O6SnTiW (P42nm) | ML-HSE06 | predicted band gap 1.2 eV
Ge7H11NbO4 (Cm) | ML-HSE06 | predicted band gap 2.4 eV
Ag2CaSnTe4 (I-4) | ML-HSE06 | predicted band gap 1.4 eV
LiOsSBr4 (C2/m) | ML-HSE06 | predicted band gap 1.2 eV